These calculated values have been blurred a little, so none is exact

approximate r2SCAN run on Ge in Fd-3m, Mn interstitial [+2], diamond-cubic, unpaired electrons: 5 finished: migration barrier (in all three dimensions) = 0.36 eV
approximate HSE06 run on baddeleyite (ZrO2), Ca on the Zr site paired with Hf on the Zr site (remark: the host may rearrange around Ca_Zr–Hf_Zr(0); the host may rearrange around Ca_Zr(0)) finished: equilibrium binding energy at the host's own trapped hole's level = -0.14 eV
approximate r2SCAN run on BN in P63/mmc, interstitial Ta, q = +2, hexagonal, unpaired electrons: 3 finished: rate-limiting migration barrier (within the (0 0 1) plane) = 1.49 eV
approximate HSE06 run on HfZrO4 in Pc, Al on Hf's site next to Ga on Hf's site, an ordered alloy (remark: the host may rearrange around Al_Hf–Ga_Hf(0)) finished: energy released by the reaction Al_Hf(0) + Ga_Hf(0) → Al_Hf–Ga_Hf(0) = 1.27 eV
approximate HSE06 run on β-Ga2O3 in C2/m, Ti_Ga substitution beside S on the O site finished: +1/0 thermodynamic level (from VBM) = 3.27 eV
approximate HSE06 run on wurtzite AlN in P63mc, Mg at an Al site beside substitutional Mg on the Al sublattice finished: reaction energy gain for Mg_Al(0) + Mg_Al(0) → Mg_Al–Mg_Al(0) = 0.2 eV
approximate HSE06 run on monoclinic HfO2, C on O's site next to F on O's site finished: energy gain upon C_O(-2) + F_O(+1) → C_O–F_O(-1) = 0.53 eV
approximate HSE06 run on silicon, nearest-neighbor pair of Ge on the Si site and C substituting for Si finished: equilibrium binding energy at mid-gap = -0.35 eV